Compound  Method  Remark  Result
amorphous Si50Y43Ta7 oxynitride with 34% N  ML-r²SCAN  a learned potential made the glass  predicted band gap (tail states included) 3.22 eV
glassy Si–Ta–O (28.4 at.% Si, 4.2 at.% Ta and 67.4 at.% O)  ML-r²SCAN  a learned potential made the glass  predicted band gap (tail states included) 4.53 eV
amorphous Ge20Te71S9  ML-r2SCAN+D3  a learned potential made the glass  predicted E<sub>g</sub> excluding tail states 1.01 eV
glassy Al–Ta–O–N (24.6 at.% Al, 14.4 at.% Ta, 37.2 at.% O and 23.8 at.% N)  ML-r²SCAN  a learned potential made the glass  predicted band gap (tail states included) 2.67 eV